Estimated by a model fitted to DFT

At the ML-r2SCAN+rVV10 level, the CrB (010)/Ta5B6 (010) interface shows a work of separation of 6 J/m². At the ML-r2SCAN+rVV10 level, Fm-3m ZrC(100) on P63/mcm Sc5Si3(10-10) shows a work of separation of 2.3 J/m². According to ML-r2SCAN+rVV10, the BeO (11-20)/ScPtSb (110) interface has a work of separation of 0.5 J/m². According to ML-r2SCAN+rVV10, the Pd3P2S8 (0001)/Sm2O2S (0001) interface has a work of separation of 0.3 J/m². According to ML-r2SCAN+rVV10, the Sn (100)/Mo2B (211) interface has a work of separation of 2.6 J/m². According to ML-r2SCAN+rVV10, Pm-3m SrHg(100) on I4mm Pb2ZrTiO6(110) [perovskite (100)] (remark: this method failed a lab check: work of separation) has a work of separation of 2.4 J/m². At the ML-r2SCAN+rVV10 level, P6/mmm YCu5(10-10) on I-42d AgGaS2(110) (remark: this method failed a lab check: work of separation) shows a work of separation of 2.4 J/m². At the ML-r2SCAN+rVV10 level, the Rb2P3 (111)/BaZrO3 (100) interface shows a work of separation of 0.7 J/m². At the ML-r2SCAN+rVV10 level, P63/mmc CuS(0001) on Pm-3m ScRh3(110) shows a work of separation of 2.6 J/m². According to ML-r2SCAN+rVV10, the Nb3Au (110)/CrB4 (100) interface has a work of separation of 6 J/m². At the ML-r2SCAN+rVV10 level, the RhTe (10-10)/Sr2TiO4 (110) interface (remark: this method failed a lab check: work of separation) shows a work of separation of 0.4 J/m². At the ML-r2SCAN+rVV10 level, the CuInO2 (01-12)/ZnRh2O4 (110) interface shows a work of separation of 1.7 J/m². At the ML-r2SCAN+rVV10 level, the Ta2N (10-10)/Ru2Si (010) interface shows a work of separation of 4.4 J/m². According to ML-r2SCAN+rVV10, the IrO2 (110)/VIr3 (111) interface has a work of separation of 2.9 J/m². According to ML-r2SCAN+rVV10, the K (110)/Bi4Si3O12 (110) interface (remark: this method failed a lab check: work of separation) has a work of separation of 1.3 J/m². According to ML-r2SCAN+rVV10, Pm-3m LaSn3(111) on Cmcm TiSi2(010) has a work of separation of 2.2 J/m². At the ML-r2SCAN+rVV10 level, the Nb3Se4 (10-10)/Cr2O3 (01-12) interface (remark: this method failed a lab check: work of separation) shows a work of separation of 1.6 J/m². According to ML-r2SCAN+rVV10, R-3m NiBr2(0001) on Fddd Sc2S3(001) has a work of separation of 0.3 J/m². At the ML-r2SCAN+rVV10 level, a Ba (110)/PbWO4 (001) stack (remark: this method failed a lab check: a work of adhesion's change between two substrates) shows a work of separation of 1.3 J/m². At the ML-r2SCAN+rVV10 level, the ScAs (100)/Cu2CdSiTe4 (001) interface (remark: this method failed a lab check: work of separation) shows a work of separation of 0.6 J/m². According to ML-r2SCAN+rVV10, the TiO (001)/ScAlN2 (100) [wurtzite (11-20)] interface (remark: this method failed a lab check: work of separation) has a work of separation of 2.5 J/m². At the ML-r2SCAN+rVV10 level, the Ti2GaC (10-10)/YGe (001) interface shows a work of separation of 1.5 J/m². At the ML-r2SCAN+rVV10 level, the A15 W (110)/TiNiSn (110) interface (remark: this method failed a lab check: work of separation) shows a work of separation of 4.1 J/m². At the ML-r2SCAN+rVV10 level, the NiSi (001)/SrTl (100) interface shows a work of separation of 2.1 J/m². According to ML-r2SCAN+rVV10, P6/mmm TaB2(10-11) on I-42d CdSnP2(101) (remark: this method failed a lab check: work of separation) has a work of separation of 1.2 J/m². At the ML-r2SCAN+rVV10 level, P4/mmm TiAl(101) on Fm-3m Rh2P(111) shows a work of separation of 3.5 J/m². At the ML-r2SCAN+rVV10 level, the Gd2BiO2 (001)/Hf5Si3 (10-10) interface shows a work of separation of 2.8 J/m². At the ML-r2SCAN+rVV10 level, P213 PdGa(100) on P21/m TaSe3(10-2) shows a work of separation of 0.9 J/m². At the ML-r2SCAN+rVV10 level, a V (110)/α-silicon nitride-type Si3N4 (10−10) stack (remark: this method failed its lab check) shows a work of separation of 3.5 J/m². At the ML-r2SCAN+rVV10 level, the LaOBr (001)/Ba3TiS5 (001) interface shows a work of separation of 0.5 J/m². According to ML-r2SCAN+rVV10, the TiIr3 (111)/Pd (111) interface has a work of separation of 5 J/m². According to ML-r2SCAN+rVV10, Fm-3m CaSe(100) on P63/mmc AgAlO2(10-10) has a work of separation of 0.5 J/m².